# Output of a DFT surrogate (not simulated directly)

We ran ML-r2SCAN+rVV10 on Tl2TiCl4F2 (space group C2/m) and found that its hole mass is 1.09 m_e.

We ran ML-DFT-r2SCAN on K3In(BO3)2 (space group Pnnm) and found that its hole mass is 3.19 m_e.

When KNa2ScCl6 (space group R3) is calculated with ML-r2SCAN+rVV10, the shear modulus is 8.8 GPa.

When crystalline NbAlN2 on amorphous HfSiO4 is calculated with ML-DFT-r2SCAN (remark: a learned potential made the glass), the unrelaxed work of separation is 2.01 J/m².

When Rb2BaNp2O7 (space group I4/mmm) is calculated with ML-DFT-r2SCAN, the hole mass is 3.9 m_e.

When a Sr2MgO2F2(001) slab (space group I4/mmm) (from the bulk band edges) is calculated with ML-DFT-r2SCAN, the ionization potential is 3.71 eV.

When La2O(ThN2)2 (space group C2/c) is calculated with ML-DFT-r2SCAN, the mean electron mass is 0.64 electron masses.

When N on O's site in Mg3WO6 (space group R-3) is calculated with ML-r2SCAN with HSE06 band edges (remark: further charges may be stable), the transition level above valence band (+1/0) is 1.73 eV.